Estimated by a model fitted to DFT

At the ML-r²SCAN+rVV10 level, Hf(0001) on Ta2Si(101) (CuAl2 structure) (remark: this method has passed no lab check, and failed one on pairs that react) shows an interfacial work of separation of 4.18 J/m². According to ML-r²SCAN+rVV10, W(110) on OsO2(101) (rutile structure) (remark: this method has passed no lab check, and failed one on pairs that react) has an interfacial work of separation of 4.53 J/m². According to ML-r²SCAN+rVV10, P63/mmc Be(10-11) on I4/mcm TlInTe2(110) (remark: this method failed a lab check: work of separation) has an interfacial work of separation of 0.98 J/m². At the ML-r²SCAN+rVV10 level, Imm2 Cu2GeTe3(010) on P-6m2 NbN(10-10) shows an interfacial work of separation of 0.55 J/m². At the ML-r²SCAN+rVV10 level, the diniobium carbide (100)/praseodymium oxysulfide (0001) interface (remark: this method failed a lab check: work of separation) shows an interfacial work of separation of 1.72 J/m². At the ML-r²SCAN+rVV10 level, Pm-3m NbIr3(100) on F-43m ScPtSb(100) (remark: this method failed a lab check: work of separation) shows an interfacial work of separation of 3.25 J/m². At the ML-r²SCAN+rVV10 level, the SrSn(001)/AuSn₄(110) interface shows an interfacial work of separation of 1.25 J/m². At the ML-r²SCAN+rVV10 level, the silicon diselenide (100)/BaCu₂O₂(100) interface shows an interfacial work of separation of 0.41 J/m². At the ML-r²SCAN+rVV10 level, the interface between osmium(0001) and hafnium disilicide (101) (remark: this method has passed no lab check, and failed one on pairs that react) shows an interfacial work of separation of 3.97 J/m². According to ML-r²SCAN+rVV10, the gadolinium antimonide (100)/platinum digermanide (110) interface has an interfacial work of separation of 1.41 J/m². According to ML-r²SCAN+rVV10, I41md NbP(001) on Fm-3m CaTe(100) (remark: this method failed a lab check: work of separation) has an interfacial work of separation of 1.39 J/m². At the ML-r²SCAN+rVV10 level, the Pm(0001)/KHgF₃(110) interface (remark: this method failed a lab check: work of separation) shows an interfacial work of separation of 4.12 J/m².